| formula | method | remark | result |
|---|---|---|---|
| amorphous Ge9Si32As13Te40Se6 | ML-HSE06 hybrid DFT | a learned potential made the glass | estimated band gap Eg excluding band-tail states 1.67 eV |
| amorphous Al57Si31Ti7Hf5 oxynitride with 30% N | ML-HSE06 hybrid DFT | a learned potential made the glass | estimated electronic band gap taking tail states into account 3.51 eV |